Machine-learning estimates for possibly hypothetical materials (not first-principles results)

When CaSc₂Te₄ (Pnma) is calculated with ML-HSE, the electronic permittivity is 9.0.

When a gallium-site vacancy (VGa) in AlGaI₄ (P2₁2₁2₁) (under the most favorable growth conditions for the defect) is calculated with ML-r²SCAN+rVV10 with HSE06 band edges (remark: further charges may be stable), the formation energy with Fermi level in mid gap is -0.10 eV.

When Ba3Al2Ga4Fe3Se15 (P-1) is calculated with ML-r²SCAN, the electronic permittivity by r2SCAN is 6.15.

We ran ML-HSE on a copper-on-oxygen substitution (CuO) in GaIn₃O₆ (Ia3̄) (remark: further charges may be stable) and found that its transition level above valence band (+1/0) is 2.45 eV.

When CdBeSi2P4 (I-4) is calculated with ML-r²SCAN, the electronic permittivity is 9.3.

When CsB₅O₈ (cesium pentaborate) (Pnma) (temperature: 300 K) is calculated with ML-r²SCAN, the isotopically pure lattice thermal conductivity is 3.09 W/(m K).

We ran ML-r²SCAN on Ge and Nb on each other's sites in Nb2CGe (P63/mmc) (charge: 0) and found that its energy to exchange two nearby atoms is 5.64 eV.

When CsRb3Ho4P8O28 (Pnma) is calculated with ML-r²SCAN, the electronic permittivity by r2SCAN is 2.60.